Output of a DFT surrogate for possibly hypothetical materials.

Bi4IrMg5 (P4/mmm, tetragonal) / ML-r²SCAN / G-modulus: 11 GPa